Estimated by a model fitted to DFT

CuAu-I ordered InGaAs2, substitutional magnesium on the indium sublattice beside silver replacing a gallium atom, an ordered alloy
functional: ML-estimated HSE06
complex binding energy, Ag_Ga(0) + Mg_In(-1) → Ag_Ga–Mg_In(-1): 0.1 eV

wurtzite GaN, single Co interstitial next to Mn occupying one Ga site
functional: estimated HSE06
binding energy of the pair in charge state +2: 0.85 eV